Machine-learning estimates, not calculations

formula  space group  system  theory  result
m-hafnium oxide  -  I substituting for O next to Ta substituting for Hf (I_{O}–Ta_{Hf})  ML-estimated hybrid DFT (HSE06)  binding energy (positive if they attract) (I_O(+5) + Ta_Hf(+1) → I_O–Ta_Hf(+6)) -0.92 eV
4H-SiC  P63mc  Cl on C's site next to interstitial Si  ML-predicted hybrid DFT (HSE06)  binding energy (positive if they attract) (Cl_C(+1) + Si_i(0) → Cl_C–Si_i(+1)) 3.39 eV
α-quartz silica  P3221  Ca substituting for Si next to N in an interstitial position (Ca_{Si}–N_{i})  surrogate hybrid DFT (HSE06)  binding energy (positive if they attract) (Fermi level at mid-gap) 2.23 eV
HfZrO4  Pc  La on Zr's site next to interstitial O, an ordered alloy  ML-estimated hybrid DFT (HSE06)  binding energy (positive if they attract) (Fermi level at the host's own trapped hole's level) 0.57 eV
wurtzite GaN  P63mc  Ti on Ga's site next to Ti on Ga's site  ML-predicted hybrid DFT (HSE06)  binding energy (positive if they attract) (Ti_Ga(0) + Ti_Ga(+1) → Ti_Ga–Ti_Ga(+1)) 0.23 eV
α-Al2O3  R-3c  Si on Al's site next to interstitial Cl  ML-estimated hybrid DFT (HSE06)  binding energy (positive if they attract) (Fermi level at the conduction band's bottom) 0.42 eV